Q: What does ML-r²SCAN+rVV10 give for Rb2ReI4Br2 [C2/m]?
A: The energy offset of the next same-spin conduction band is 0.05 eV.

Task: estimate the ML-r²SCAN+U+rVV10 result for TlCaVCl6 [P312].
Answer: energy offset of the next same-spin conduction band 1.60 eV

Task: estimate the ML-DFT-r2SCAN result for K4RhOsO6 [Amm2].
Answer: energy offset of the next same-spin conduction band 0.04 eV

Q: What does ML-r²SCAN+U give for NaScVF6 [P42nm]?
A: The energy offset of the next same-spin conduction band is 0.01 eV.

Q: What does ML-r²SCAN+U give for Bi2NiSnO6 [P21/c]?
A: The energy offset of the next same-spin conduction band is 0.03 eV.

Task: estimate the ML-r²SCAN+U result for SrRuO4 [P21/c].
Answer: energy offset of the next same-spin conduction band 0.00 eV

Task: estimate the ML-r²SCAN+rVV10 result for K3As3US8 [R-3m].
Answer: energy offset of the next same-spin conduction band 0.03 eV

Task: estimate the ML-r²SCAN+rVV10 result for CuGa2(GeO3)4 [P21/c].
Answer: energy offset of the next same-spin conduction band 0.05 eV

Task: estimate the ML-r²SCAN+rVV10 result for C14H8Mn2N2O10 [P21/c].
Answer: energy offset of the next same-spin conduction band 0.00 eV

Q: What does ML-DFT-r2SCAN give for Eu7H12Cl2 [P-6]?
A: The energy offset of the next same-spin conduction band is 0.05 eV.

Q: What does ML-DFT-r2SCAN give for SmScSnMoO4F6 [P21/c]?
A: The energy offset of the next same-spin conduction band is 0.01 eV.

Q: What does ML-r²SCAN+rVV10 give for FrCu2ICl2 [P21/m]?
A: The energy offset of the next same-spin conduction band is 0.70 eV.

Task: estimate the ML-r²SCAN+U result for Bi2MnF12 [P1].
Answer: energy offset of the next same-spin conduction band 0.27 eV

Q: What does ML-r²SCAN+U give for KFeUO5 [C2/c]?
A: The energy offset of the next same-spin conduction band is 0.02 eV.

Task: estimate the ML-DFT-r2SCAN result for K4Np3As4O17 [C2/m].
Answer: energy offset of the next same-spin conduction band 0.04 eV

Q: What does ML-r²SCAN+U+rVV10 give for Mg3CoCl8 [R-3m]?
A: The energy offset of the next same-spin conduction band is 0.81 eV.

Q: What does ML-r²SCAN+U give for Rb4Sr3FeF12 [Im-3m]?
A: The energy offset of the next same-spin conduction band is 0.39 eV.

Task: estimate the ML-r²SCAN+rVV10 result for K2Mn3Se4 [Pmc21].
Answer: energy offset of the next same-spin conduction band 0.01 eV

Task: estimate the ML-r²SCAN+rVV10 result for CsLiCeS3 [Cm].
Answer: energy offset of the next same-spin conduction band 0.00 eV

Q: What does ML-r²SCAN+rVV10 give for Sb2H8Cl3CuN [P-1]?
A: The energy offset of the next same-spin conduction band is 0.50 eV.

Q: What does ML-r²SCAN+U give for Ni15FeSi8O32 [C2/m]?
A: The energy offset of the next same-spin conduction band is 0.03 eV.

Q: What does ML-r²SCAN+U give for Cu2AlZrO4 [P-1]?
A: The energy offset of the next same-spin conduction band is 0.47 eV.

Q: What does ML-DFT-r2SCAN give for Cr3OsO4(OH)2 [P21/m]?
A: The energy offset of the next same-spin conduction band is 0.03 eV.

Task: estimate the ML-r²SCAN+rVV10 result for BaPb2Eu2Cl10 [I4/mmm].
Answer: energy offset of the next same-spin conduction band 0.15 eV